Surrogate-model predictions

R-3m Bi(01-12) on Fm-3m Pd(100) by surrogate r2SCAN+rVV10 => ideal work of separation (W_sep) 2.7 J/m2
Fm-3m NdS(100) on Immm Nb3B4(001) by surrogate r2SCAN+rVV10 => ideal work of separation (W_sep) 2.07 J/m2
NiSb₂(010) [Pnnm]/BaTiO₃(100) [P4mm] interface by surrogate r2SCAN+rVV10 (remark: this method failed a lab check: work of separation) => ideal work of separation (W_sep) 0.68 J/m2
Ca(001) deposited on YAlO₃(010) by surrogate r2SCAN+rVV10 (remark: this method failed a lab check: a work of adhesion's change between two substrates) => separation work 2.68 J/m2
ThRh₃(110) [Pm-3m]/Nb₅Ge₃(110) [I4/mcm] interface by surrogate r2SCAN+rVV10 => ideal work of separation (W_sep) 4.82 J/m2
Ta(100) [Im-3m]/NbRh₃(100) [Pm-3m] interface by surrogate r2SCAN+rVV10 => ideal work of separation (W_sep) 5.03 J/m2
ScNi₂(111) [Fd-3m]/Hf(0001) [P6₃/mmc] interface by surrogate r2SCAN+rVV10 => ideal work of separation (W_sep) 4.6 J/m2
P-6m2 WC(11-20) on P-3m1 NiTe2(0001) by surrogate r2SCAN+rVV10 => ideal work of separation (W_sep) 1.8 J/m2
V₂GaC(0001) [P6₃/mmc]/CsGeI₃(11-20) [R3m] interface by surrogate r2SCAN+rVV10 (remark: this method failed a lab check: work of separation) => ideal work of separation (W_sep) 1.97 J/m2
As(0001) [R-3m]/Pd₂Si(0001) [P-62m] interface by surrogate r2SCAN+rVV10 => ideal work of separation (W_sep) 1.51 J/m2
KrF₂(101) [I4/mmm]/Li₂S(110) [Fm-3m] interface by surrogate r2SCAN+rVV10 => ideal work of separation (W_sep) 1.22 J/m2
V₃B₄(110) [Immm]/Co(10-10) [P6₃/mmc] interface by surrogate r2SCAN+rVV10 => ideal work of separation (W_sep) 4.39 J/m2
HfO₂(010) [Pbca]/Li₃P(0001) [P6₃/mmc] interface by surrogate r2SCAN+rVV10 => ideal work of separation (W_sep) 1 J/m2
Nb₂GaC(0001) [P6₃/mmc]/InSb(111)A [F-43m] interface by surrogate r2SCAN+rVV10 (remark: this method failed a lab check: work of separation) => ideal work of separation (W_sep) 3.08 J/m2
Im-3m Fe(110) on Fd-3m ZrMo2(100) by surrogate r2SCAN+rVV10 => ideal work of separation (W_sep) 4.16 J/m2
Re(0001) [P6₃/mmc]/NbSe₃(10-1) [P2₁/m] interface by surrogate r2SCAN+rVV10 => ideal work of separation (W_sep) 1.56 J/m2